* amorphous Zn68Al32 oxide: ML-r2SCAN+rVV10 (remark: a learned potential made the glass) density ρ 4.59 g cm⁻³
* LaZn on GaN(000-1): ML-r2SCAN interface energy 0.17 J/m^2
* Cu2PTeS4 [P1]: ML-r2SCAN+rVV10 B_0 39.5 GPa
* YZrLiC3 [Cmcm]: ML-PBEsol B_0 131 GPa
* W (100)/single-layer SnO: ML-r2SCAN+rVV10 work of adhesion W_adh for rigid separation 2.70 J/m^2
* GaAg2BO4 [P21212]: ML-HSE06 enthalpy of formation -1.39 eV atom⁻¹
* SnBi4S7 [P-3m1]: ML-HSE06 with spin-orbit coupling estimated electronic band gap 0.55 eV
* AuCuSrSi2 [Amm2]: ML-r2SCAN B_0 92 GPa
* junction between Ba0.5Sr0.5Ti0.5Ge0.5O3 and LaAlxSc1−xO3 (x = 0.5), strained to CaZrO3 (001): an ML model of a dielectric-dependent hybrid with spin–orbit coupling (remark: this method failed a lab check) conduction-band offset (second layer minus the first layer) 1.86 eV
* junction between In0.25Ga0.75P0.375Sb0.625 and GaAs1−xPx (x = 0.5), strained to GaAs (001): ML-HSE06 with spin–orbit coupling (remark: this method failed a lab check) conduction-band offset (second layer minus the first layer) 0.15 eV
* Ir (001)/β-YF3-structured YF3 (010): ML-r2SCAN+rVV10 (remark: this method failed a lab check) ideal work of separation 0.48 J/m^2
* PrLi3S3 [R-3]: ML-r2SCAN m_h* 1.30 m_0